# A fitted model's guesses for real and hypothetical materials

Crystal; Symmetry; Theory; Electron effective mass mn* (density of states) [m0]
LiO2; Pnnm; ML-r²SCAN; 6.7
SnGeSe2; P21/m; ML-r²SCAN+rVV10; 0.55
Fr21Rb3BaMn7Br40; P-1; ML-r²SCAN+U+rVV10; 0.34
C14H14MgO7; C2/c; ML-r²SCAN+rVV10; 6.6
AlP4IrPtN2; Pc; ML-r²SCAN; 0.88
Rb3Sc3NpS8; R-3m; ML-r²SCAN+rVV10; 4.5
CsInO; I4/mmm; ML-r²SCAN+rVV10; 0.65
N36H42Cr; C2; ML-r²SCAN+rVV10; 17.5
AlHCu2Cl6; C2/c; ML-r²SCAN+rVV10; 12.6
Cu2CdSnTe4; I-4; ML-r²SCAN+rVV10; 0.138
UO2(TeO4); P21/c; ML-r²SCAN; 18.3
KICl; C2/m; ML-r²SCAN+rVV10; 3.7
Cs3ScMo3O12; Pca21; ML-r²SCAN; 5.7
ordered Ca0.5Sr0.5MgF4; I-4; ML-r²SCAN; 0.57
Cs2Rb3La3Pr2Ti5O20; P21/m; ML-r²SCAN; 2.29
SnPo2O6; C2/c; ML-r²SCAN; 1.13
LuSb3O6; Cmc21; ML-r²SCAN+rVV10; 2.00
Na4Cu2TiSnO8; P21/c; ML-r²SCAN+U; 9.0
Bi12SeSO24; P-1; ML-r²SCAN; 2.23
LaSiO3F; P-62c; ML-r²SCAN; 23.8
CsFCl3; P1; ML-r²SCAN+rVV10; 9.2
CaVMoO6; P1; ML-r²SCAN+U; 7.4
Y2TiMn2In3O13; Cm; ML-r²SCAN+U; 2.51
C2H4Ba2F2O6Se2; P21/c; ML-r²SCAN+rVV10; 5.7
K3Tl3PbBr8; R-3m; ML-r²SCAN+rVV10; 0.84
La2NiTe3; Pnma; ML-r²SCAN+rVV10; 0.99
KLiNpBr6; P-1; ML-r²SCAN+rVV10; 16.0
CsCuC2; P4/mmm; ML-r²SCAN; 1.20
CsNH2SeO3; P21/c; ML-r²SCAN; 0.54
Ag2Zn3O4; Pna21; ML-r²SCAN; 0.225
C14H12ClSeI2; P-1; ML-r²SCAN+rVV10; 3.8
MgMn3Tl8Se8O24; P2/m; ML-r²SCAN; 1.85